Machine-learning estimates, not calculations

ML-estimated DFT-HSE06 run on Al₂O₃ (R3̄c), interstitial Pd diffusion, corundum, q = +1 finished: migration barrier = 1.86 eV
ML-predicted DFT-HSE06 run on o-HfO₂ (Pca2₁), Br_O-C_O associate finished: binding energy Eb (energy cost of separating the pair) for (Br_O-C_O)⁺⁵ formed from Br_O⁺¹ + C_O⁺⁴ = -0.1 eV
ML-DFT-HSE06 run on 4H-SiC, S_Si-Sc_Si associate finished: binding energy Eb (energy cost of separating the pair) for (S_Si-Sc_Si)⁻¹ formed from S_Si⁰ + Sc_Si⁻¹ = 0.46 eV
ML-estimated DFT-HSE06 run on c-BN, Si_B-Cᵢ associate finished: binding energy Eb (energy cost of separating the pair) for (Si_B-Cᵢ)⁺³ formed from Si_B⁺¹ + Cᵢ⁺² = -1.39 eV
ML-DFT-HSE06 run on cuprite (Cu₂O), Cl_O-Cl_O associate (remark: shallow levels aren't counted) finished: trap level Et − Ev (0/−2) = 1.69 eV
estimated DFT-HSE06 run on wurtzite AlN, Sn_Al-Ti_Al associate (remark: shallow levels aren't counted) finished: trap level Et − Ev (−1/−2) = 5.42 eV
ML-predicted DFT-HSE06 run on alpha-quartz SiO₂, V_Si-Feᵢ associate finished: binding energy Eb (energy cost of separating the pair) for (V_Si-Feᵢ)⁻¹ formed from V_Si⁻² + Feᵢ⁺¹ = 5.77 eV
ML-DFT-HSE06 run on bixbyite In2O3 (Ia-3), Be on In's site next to interstitial O finished: binding energy Eb (energy cost of separating the pair) for (Be_In-Oᵢ)⁺¹ formed from Be_In⁰ + Oᵢ⁺¹ = 1.77 eV
estimated DFT-HSE06 run on wurtzite GaN, Fe_Ga-Gaᵢ associate finished: binding energy Eb (energy cost of separating the pair) for p-type limit, EF = Ev = 1.03 eV
ML-predicted DFT-HSE06 run on InGaZnO₄ (P2/m), Ge_Zn-Li_Zn associate, an ordered alloy finished: binding energy Eb (energy cost of separating the pair) for (Ge_Zn-Li_Zn)⁺¹ formed from Ge_Zn⁺² + Li_Zn⁻¹ = 0.83 eV
estimated DFT-r2SCAN run on WS₂ (P6₃/mmc), interstitial Mo diffusion, bulk 2H, q = 0 finished: migration barrier = 1.39 eV
estimated DFT-HSE06 run on beta-Ga2O3 (C2/m), Zn on Ga's site next to interstitial Cu finished: binding energy Eb (energy cost of separating the pair) for neutral pair from neutral constituents = 3.97 eV
ML-predicted DFT-HSE06 run on C (Fd3̄m), Si_C-Cᵢ associate finished: binding energy Eb (energy cost of separating the pair) for (Si_C-Cᵢ)⁻² formed from Si_C⁰ + Cᵢ⁻² = 2.79 eV
estimated DFT-HSE06 run on zinc-blende InP (F-43m), vacancy of P next to interstitial F finished: binding energy Eb (energy cost of separating the pair) for (V_P-Fᵢ)⁰ formed from V_P⁺¹ + Fᵢ⁻¹ = 1.36 eV
ML-DFT-HSE06 run on GeO2 (P3121), Te migration by the interstitial mechanism, α-quartz, charge +2 finished: migration barrier = 0.96 eV
ML-DFT-HSE06 run on zircon-type HfSiO₄, Si_Hf-Zr_Hf associate (remark: shallow levels aren't counted) finished: acceptor ionization energy (0/−1) = 5.06 eV
surrogate DFT-HSE06 run on diamond cubic Si, In_Si-Zn_Si associate finished: binding energy Eb (energy cost of separating the pair) for (In_Si-Zn_Si)⁺¹ formed from In_Si⁰ + Zn_Si⁺¹ = 1.47 eV
ML-DFT-HSE06 run on ZrSiO₄ (I4₁/amd), La_Zr-Mg_Zr associate finished: binding energy Eb (energy cost of separating the pair) for (La_Zr-Mg_Zr)⁻³ formed from La_Zr⁻¹ + Mg_Zr⁻² = -0.47 eV
ML-estimated DFT-HSE06 run on wurtzite ZnO (P6₃mc), Cl_O-Liᵢ associate finished: binding energy Eb (energy cost of separating the pair) for (Cl_O-Liᵢ)⁺² formed from Cl_O⁺¹ + Liᵢ⁺¹ = -0.43 eV
ML-estimated DFT-r2SCAN run on ZnS (F-43m), Ag migration by the interstitial mechanism, zinc-blende, charge +2 finished: migration barrier = 0.44 eV
estimated DFT-HSE06 run on rutile SnO₂ (P4₂/mnm), Ag_Sn-S_O associate finished: binding energy Eb (energy cost of separating the pair) for EF = Ev + Eg/2 = 3.56 eV
surrogate DFT-HSE06 run on AlAs (F-43m), O migration by the interstitial mechanism, zinc-blende, charge -2 finished: migration barrier = 2.17 eV
estimated DFT-HSE06 run on CaF₂ (Fm3̄m), C_F-Mo_Ca associate (remark: shallow levels aren't counted) finished: trap level Et − Ev (−2/−3) = 9.21 eV
surrogate DFT-HSE06 run on zinc-blende GaP, Al_Ga-Mnᵢ associate (remark: shallow levels aren't counted) finished: trap level Et − Ev (+1/0) = 1.27 eV